Properties predicted by machine learning for possibly hypothetical materials (not first-principles results):

ML-r2SCAN+rVV10 gives CaSi2Sb (space group P4/mmm, tetragonal) an interband ε2 (1 eV) of 40.5. ML-DFT (r2SCAN) gives Ca2Nb2Zn7PdPt4 (space group Pmm2) a reflectance (633 nm) of 58.7 %. ML-r2SCAN+rVV10 predicts that CoPt4Sb2 (space group I4/mcm, tetragonal) has a lead of parallel spins over the best other order of -8 meV per magnetic atom. ML-r2SCAN+rVV10 gives amorphous Al68K19Si9Sr4 oxide (remark: a learned potential made the glass) a mean bond length of 2.138 Å. ML-DFT (r2SCAN) gives Ca6N3H2Cl (space group P-3m1, trigonal) a hole density of states mass of 21.2 m_e. ML-DFT (r2SCAN) gives AgCu4Zn3Al (space group P4/mmm, tetragonal) an absorption of a small sphere in water (400 to 700 nm) of 19.2 μm²/μm³. ML-r2SCAN+rVV10 shifted to the HSE06 gap gives HfInF5 (space group Immm, orthorhombic) a birefringence at 589 nm of 0.060. ML-DD-r2SCANH predicts that AsO(PO4) (space group Ama2) has an excess of the least direct gap over the band gap by DD-r2SCANH of 0.024 eV. ML-DFT (r2SCAN) gives Ag2ZnSiTeSe3 (space group Cm) an elastic constant (C66) of 10.3 GPa. ML-DFT (r2SCAN) gives Sc3N3PdZn2 (space group P-62m) an elastic constant (C11) of 279 GPa. ML-r2SCAN+rVV10 with HSE06 band edges gives Pm-3m ZrIr3(110) on C2/m MgV2O6(001) (remark: this method failed a lab check) a hole barrier of 3.32 eV. ML-r2SCAN+U shifted to the HSE06 gap predicts that YFeP2O6 (space group P4/mbm) has a birefringence at long wavelengths of 0.045. ML-DFT (r2SCAN) gives Pd10ZrHfY6Ca6 (space group Pmm2, orthorhombic) an absorption of a small sphere in water (400 to 700 nm) of 29.9 μm²/μm³. ML-DFT (r2SCAN) gives Al3Au4AgLa2 (space group P-4m2, tetragonal) a reflectance (550 nm) of 57.7 %. ML-r2SCAN and HSE06 gives Ni4O10Se3 (space group P-1, triclinic) a strongest infrared line's intensity of 1315 km/mol. ML-DFT (r2SCAN) predicts that Ga2Ca3Ge3O12 (space group Ia-3d, cubic) has a zero point energy of 72.0 meV/atom.